Ag3Ga(110) [Fm-3m]
functional: ML-RPBE
COOH adsorption energy (RPBE): 0.11 eV